Output of a DFT surrogate for possibly hypothetical materials.

Calculations on the (010) surface of Sr6Mg7H26 [C2/m] (from the bulk band edges) with ML-HSE06 yield a valence band maximum below the vacuum level of 5.7 eV. Calculations on P3₁21 BiPO₄(0001) grown on F-43m LiZnP(110) with ML-r2SCAN+rVV10 with HSE06 band edges yield a valence band offset ΔE_v (positive if lower in LiZnP) of -3.2 eV.